Estimated by a model fitted to DFT

estimated r2SCAN+rVV10 run on GeSe (100) with a NiB (010) overlayer (remark: this method failed a lab check: work of separation) finished: work per unit area to separate the interface into two free surfaces = 1.16 J m-2
estimated r2SCAN+rVV10 run on tetragonal PbTiO3 (100) with a CoGe (001) overlayer (remark: this method failed a lab check: work of separation) finished: work per unit area to separate the interface into two free surfaces = 1.9 J m-2
estimated r2SCAN+rVV10 run on BeS (100) with a Lu2Ti2O7 (100) overlayer finished: work per unit area to separate the interface into two free surfaces = 1.5 J m-2
estimated r2SCAN+rVV10 run on hexagonal La (0001) with a Na (110) overlayer finished: work per unit area to separate the interface into two free surfaces = 0.88 J m-2
estimated r2SCAN+rVV10 run on K3AuO (110) with a WC (10-10) overlayer (remark: this method failed a lab check: work of separation) finished: work per unit area to separate the interface into two free surfaces = 0.75 J m-2
estimated r2SCAN+rVV10 run on NaBr (100) with a Cu2CdSiTe4 (001) overlayer finished: work per unit area to separate the interface into two free surfaces = 0.33 J m-2
estimated r2SCAN+rVV10 run on P63/mcm Y5Si3(0001) on P63/mcm Zr5Al3C(0001) finished: work per unit area to separate the interface into two free surfaces = 3 J m-2
estimated r2SCAN+rVV10 run on YbPd (111) with a HfTe2 (0001) overlayer finished: work per unit area to separate the interface into two free surfaces = 1.43 J m-2
estimated r2SCAN+rVV10 run on Ca3SiO (110) with a ZrTe2 (0001) overlayer (remark: this method failed a lab check: work of separation) finished: work per unit area to separate the interface into two free surfaces = 1.04 J m-2
estimated r2SCAN+rVV10 run on Ti3Se4 (10-10) with a Pd2Si (10-10) overlayer finished: work per unit area to separate the interface into two free surfaces = 1.75 J m-2
estimated r2SCAN+rVV10 run on ZnGa2O4 (111) with a Pd4Se (100) overlayer (remark: this method failed a lab check: work of separation) finished: work per unit area to separate the interface into two free surfaces = 2.56 J m-2
estimated r2SCAN+rVV10 run on P3121 BaZnO2(01-12) on P42/ncm AuBr(001) finished: work per unit area to separate the interface into two free surfaces = 0.37 J m-2
estimated r2SCAN+rVV10 run on Pnnm Pd2B(101) on I-42d MgGeP2(100) (remark: this method failed a lab check: work of separation) finished: work per unit area to separate the interface into two free surfaces = 1.97 J m-2
estimated r2SCAN+rVV10 run on I41/amd WB(112) on P4/nmm SnO(001) (remark: this method failed a lab check: work of separation) finished: work per unit area to separate the interface into two free surfaces = 1.19 J m-2
estimated r2SCAN+rVV10 run on RbCaF3 (110) with a WC (10-10) overlayer (remark: this method failed a lab check: work of separation) finished: work per unit area to separate the interface into two free surfaces = 0.56 J m-2
estimated r2SCAN+rVV10 run on Al (111)/rock salt-structured TaN (001) interface (remark: this method has passed no lab check, and failed one on pairs that react) finished: reversible work per unit area to separate the interface into two free surfaces = 2.08 J m-2